Machine-learning estimates, not calculations

Task: estimate the ML-predicted r2SCAN+rVV10 result for orthorhombic Cr₃C₂ (100) deposited on cubic Ca (110).
Answer: work per unit area to separate the interface into two free surfaces 2.18 J/m^2

Q: What does ML-predicted r2SCAN+rVV10 give for cubic CoAl (100) deposited on tetragonal MnPt (110)?
A: The work per unit area to separate the interface into two free surfaces is 4.81 J/m^2.